Machine-learned estimates follow: all values approximate what the named method would give, and none is a calculation or measurement. Some random noise has been added.

The relaxed work of separation (cost per unit area of detaching the film, with the impurity on the more favourable face) for an overlayer of CuPd(110) on delafossite-structured PtCoO₂(112̄0) with an amount of sulfur equivalent to 2/3 ML at the buried interface (remark: this method has passed no lab check, and failed one on pairs that react), according to ML-estimated r2SCAN+rVV10, is 1.7 J/m2.
For reference, the ML-estimated hybrid DFT (HSE06) binding energy Eb (neutral pair from neutral constituents, positive = bound) for a pair made of beryllium at a substitutional site and molybdenum at an interstitial site in diamond (carbon) is 7.98 eV.
We report the ML-estimated hybrid DFT (HSE06) binding energy (positive if they attract) (between neutral defects) for a silver dopant on an indium site complexed with a vacancy on the oxygen sublattice in IGZO (P2/m, chemically ordered alloy) as about 3.6 eV.
Method: ML-estimated hybrid DFT (HSE06); property: vacancy-dopant cluster binding energy (amount by which the neutral cluster lies below all its isolated neutral parts); structure: a cluster of three Bi and one C substituted next to a vacancy in diamond-cubic Ge; value: 4.9 eV.
For an adsorbed sulfur atom with an adsorbed hydrogen atom as its nearest neighbour in 1L MoTe₂ (remark: all defects neutral), the ML-estimated hybrid DFT (HSE06) pair binding energy is about 1.5 eV.
Estimated interfacial segregation energy (energy at the preferred interface site, taking the semiconductor interior as zero) for a single aluminum interstitial at the interface of Si(100) with an overlayer of Tl (hcp) (remark: an idealized interface) (ML-estimated DFT (r2SCAN)): -2.0 eV.
Using ML-estimated DFT (r2SCAN), we find that the bulk-to-interface transfer energy (dopant energy at the best interface site minus that in the semiconductor) for the Mo_i defect located at the Si(110)/SrSi boundary (remark: an idealized interface) is -1.6 eV.
The ML-estimated hybrid DFT (HSE06) binding energy for neutral defects (positive means attraction) for Sᵢ–O_Se in ZnSe (zinc(II) selenide) is 1.6 eV.
As for interstitial Ag neighboring a Re substitutional on Al (Agᵢ–Re(Al)) in alpha-aluminum oxide, the pairing energy (energy cost of separating the pair) for neutral pair from neutral constituents with ML-estimated hybrid DFT (HSE06) comes out at 1.1 eV.
Checked the ML-estimated hybrid DFT (HSE06) binding energy (positive if they attract) (between neutral defects) for the Taᵢ–Au_Ge complex in zinc-blende Si₀.₅Ge₀.₅ (long-range-ordered alloy) and got 1.4 eV.
Note on a substitutional arsenic impurity complexed with an interstitial vanadium atom in diamond cubic silicon: binding energy (positive if they attract) (between neutral defects) with ML-estimated hybrid DFT (HSE06) is about 0.72 eV.
The predicted segregation energy (energy change on moving the dopant from inside the semiconductor to its most stable interface site) for the Hf_i defect sitting between the BaSi₆ film and the Si(100) surface (remark: an idealized interface), using ML-estimated DFT (r2SCAN), is -1.08 eV.
The ML-estimated DFT (r2SCAN) relaxed separation work for the TiN(001)/M′-fergusonite-structured YTaO₄(010) stack with hydrogen at 3.7 atoms per nm² between the layers (remark: not checked against measurements) is 0.5 J/m2.
For the interfacial segregation energy of a single selenium atom replacing Si at the boundary between Si(111) and a film of HfIr₃ (remark: an idealized interface), ML-estimated DFT (r2SCAN) yields -2.2 eV.
As for the complex formed by oxygen substituting for silicon and a scandium interstitial defect in zinc-blende SiGe (long-range-ordered alloy), the binding energy of the complex for neutral defects (energy released on pairing) with ML-estimated hybrid DFT (HSE06) comes out at about 2.8 eV.
Our ML-estimated hybrid DFT (HSE06) estimate of the E_bind (neutral pair from neutral constituents, energy cost of separating the pair) for bismuth incorporated on the oxygen sublattice paired with tellurium incorporated on the oxygen sublattice in quartz (silicon(IV) oxide) (P3221, no. 154) is about 0.4 eV.
Within ML-estimated hybrid DFT (HSE06), the complex binding energy (sum of the two neutral formation energies minus that of the neutral pair) for the first-neighbour pair formed by an adsorbed titanium atom and the Sn_Mo substitutional defect in 1L MoSe₂ comes to 2.8 eV.
